ML-HSE06 predicts that Mg on In's site in InGa3N4 (P3m1) (remark: further charges may be stable) has a (0/+1) level's depth below the conduction band minimum of 1.97 eV.

ML-r2SCAN+rVV10 with HSE06 band edges gives O on S's site in Na4PbS4 (P-421c) (in the growth that favours it most) (remark: further charges may be stable) a formation energy E_f of the defect with charge 0 for a Fermi level at the top of the valence band of 1.01 eV.